Formula  Symmetry  Case  Theory  Remark  Result
LiZr2Sn3TaO13  P21  interstitial H  an ML model of the study of a defect (r2SCAN, against HSE06's band edges, with one trapped carrier's self-interaction removed)  further charges may be stable  defect's formation energy in mid-gap, under the growth that favours it -0.29 eV
KBaYSi2O7  P2_1/c  N_O, defect formation energy minimized over growth conditions  ML-r2SCAN with HSE06 band edges  further charges may be stable  formation energy with Fermi level in mid gap 1.31 eV
NiHf2O5  P21/c  Nb on Hf's site  an ML model of the study of a defect (r2SCAN+rVV10, against HSE06's band edges, with one trapped carrier's self-interaction removed)  further charges may be stable  defect's formation energy in mid-gap, under the growth that favours it 0.75 eV
Te2Se  P6_3mc  N_Se, defect formation energy minimized over growth conditions  ML-r2SCAN+rVV10 with HSE06 band edges  further charges may be stable  formation energy with Fermi level in mid gap 3.35 eV